Sm<sub>0.7</sub>Ta<sub>0.3</sub>O<sub>1.8</sub> in contact with 4H-SiC / ML-r2SCAN with hybrid band edges (remark: a learned potential made the glass; this method failed a lab check; 4f levels left out) / conduction band discontinuity (Sm<sub>0.7</sub>Ta<sub>0.3</sub>O<sub>1.8</sub> relative to 4H-SiC): 0.19 eV
trigonal IrAlAgO<sub>6</sub> (P-31c, no. 163) / ML-r²SCAN / estimated band gap: 0.00 eV
Hf contact on 3C-SiC(110) / ML-r²SCAN / interfacial energy: 0.55 J/m²
Ag2CdPb3Ga2S8 (P1) / ML-r2SCAN+rVV10 / isotropic average of the lattice thermal conductivity tensor at 300 K without isotopic disorder (phonon Boltzmann equation, r2SCAN meta-GGA): 0.48 W/m-K
La<sub>5</sub>Si<sub>3</sub> contact on 3C-SiC(001) / ML-r2SCAN with HSE06 band edges (remark: this method failed a lab check) / barrier height Φ<sub>Bn</sub>: 0.42 eV
tetragonal Mg<sub>2</sub>Pt<sub>2</sub>Sr (101) surface (I4/mmm, no. 139) / ML-r2SCAN+rVV10 / electron work function: 2.72 eV
Y<sub>0.9</sub>Mg<sub>0.1</sub>O<sub>1.5</sub> in contact with 4H-SiC / ML-r2SCAN with hybrid band edges (remark: a learned potential made the glass; this method failed a lab check) / conduction band discontinuity (Y<sub>0.9</sub>Mg<sub>0.1</sub>O<sub>1.5</sub> relative to 4H-SiC): -0.06 eV
Sr4Ca18As9O2 (Pmmm) / ML-r²SCAN / estimated band gap: 0.00 eV
CrAsRh6 (P4/mmm) / ML-r²SCAN / estimated band gap: 0.00 eV
rhombohedral Hf<sub>8</sub>CaS<sub>16</sub> (R3, no. 146) / ML-r2SCAN+rVV10 / estimated band gap: 0.00 eV
Si<sub>0.62</sub>Y<sub>0.21</sub>Al<sub>0.17</sub>O<sub>1.81</sub> glass / ML-r²SCAN (remark: a learned potential made the glass) / formation energy per atom: -3.13 eV per atom
orthorhombic ordered Cd<sub>1.5</sub>Hg<sub>10.5</sub>Te<sub>8</sub>I<sub>7</sub>F (Cmm2, no. 35) / ML-r2SCAN+rVV10 / effective mass of electrons: 0.147 m₀